Ti2Mn6Co10MoIr9 (No. 99) | ML-r²SCAN | formation energy -0.29 eV/atom
BaSn3S4 (No. 11) | ML-r²SCAN+rVV10 | formation energy -1.01 eV/atom
BaMg14ScZn9 (No. 8) | ML-r²SCAN | formation energy -0.11 eV/atom
Ag2PdF8 (No. 14) | ML-r²SCAN+U | formation energy -1.32 eV/atom
ScVN2 (No. 141) | ML-r²SCAN | formation energy -1.69 eV/atom
Sc4TaN5 (No. 194) | ML-r²SCAN | formation energy -2.05 eV/atom
In2GaAlP4 (No. 17) | ML-r²SCAN | formation energy -0.49 eV/atom
In2V4Zn3C3 (C2/c) | ML-r²SCAN | formation energy -0.34 eV/atom